ML estimates for possibly hypothetical materials (not first-principles results).

## amorphous ZrO₂/TiY interface
ML-r2SCAN results
remark: a learned potential made the glass; this method failed a lab check
effective work function of the metal on the dielectric: 3.58 eV